Estimated by a model fitted to DFT

formula, symmetry, case, method, result
zircon-type HfSiO4, -, Ag substituting for Hf as a nearest neighbour of In substituting for Hf, ML-predicted HSE06, binding energy with the Fermi level at the valence band's top 0.11 eV
wurtzite GaN, P63mc, Cd_Ga-N_i pair, ML-HSE06, binding energy (positive if they attract) (Fermi level at mid-gap) 0.84 eV